## Mg2Y3Ni2 (Cmmm)
ML-r2SCAN results
reflectance (633 nm): 59 %

## cubic YAuPtZn (No. 216)
ML-r2SCAN results
reflectance (633 nm): 81 %

## trigonal Cs6Mn2Zn15Cu12 (No. 156)
ML-r2SCAN results
reflectance (633 nm): 60 %

## tetragonal Ga25Ru10Rh3 (No. 139)
ML-r2SCAN results
reflectance (633 nm): 48 %

## Sr3Hf2Sc4Ge16Pd27 (I4/mcm)
ML-r2SCAN results
reflectance (633 nm): 53 %

## rhombohedral ThMg3Ir9 (No. 166)
ML-r2SCAN results
reflectance (633 nm): 66 %

## tetragonal InGa5Zn (No. 123)
ML-r2SCAN results
reflectance (633 nm): 88 %

## trigonal Ti4CBi2P (No. 164)
ML-r2SCAN results
reflectance (633 nm): 53 %

## tetragonal MgAl2 (No. 141)
ML-r2SCAN results
reflectance (633 nm): 86 %

## orthorhombic Nb6WIr (No. 38)
ML-r2SCAN results
reflectance (633 nm): 66 %

## tetragonal SmSbAs (No. 129)
ML-r²SCAN+rVV10 results
reflectance (633 nm): 43 %

## monoclinic Co9AgSn4Pt3Rh2 (No. 8)
ML-r2SCAN results
reflectance (633 nm): 59 %